Within ML-r2SCAN+rVV10 with HSE06 band edges, 1L WSSe (S side down)/In(101) (remark: this method failed a lab check) is found to have an n-type Schottky barrier height of 0.25 eV.